Machine-learning estimates, not calculations

compound	functional	remark	result
Pnma HfSi(210) on Im-3m Mo(100)	surrogate r2SCAN+rVV10	-	ideal work of separation (W<sub>sep</sub>) 3.9 J m-2
Pm-3m YbIn(110) on P4/mbm Hf3Si2(100)	surrogate r2SCAN+rVV10	-	ideal work of separation (W<sub>sep</sub>) 2.4 J m-2
K(110) on a HfSiO<sub>4</sub>(100) substrate	surrogate r2SCAN+rVV10	this method failed a lab check: a work of adhesion's change between two substrates	separation work 0.7 J m-2
Pnma Sr<sub>3</sub>GeO(100) covered by F-43m CuI(110)	surrogate r2SCAN+rVV10	-	ideal work of separation (W<sub>sep</sub>) 0.6 J m-2
Pnma Cr<sub>3</sub>C<sub>2</sub>(001) covered by Pnma Cr<sub>3</sub>C(010)	surrogate r2SCAN+rVV10	-	ideal work of separation (W<sub>sep</sub>) 5.9 J m-2
Li(110) on a BaF<sub>2</sub>(111) substrate	surrogate r2SCAN+rVV10	this method failed a lab check: a work of adhesion's change between two substrates	separation work 0.6 J m-2
R-3m Pt<sub>3</sub>Te<sub>4</sub>(0001) covered by Fm-3m Ag(100)	surrogate r2SCAN+rVV10	-	ideal work of separation (W<sub>sep</sub>) 1.1 J m-2
P6<sub>3</sub>/mmc Co(0001) covered by I-4 Zr<sub>3</sub>Te(110)	surrogate r2SCAN+rVV10	-	ideal work of separation (W<sub>sep</sub>) 4.1 J m-2